Learned estimates of DFT results for real and hypothetical materials

Formula	Symmetry	Method	B0 [GPa]
Mg2Zn6InGa2	C2/m	ML-r²SCAN	62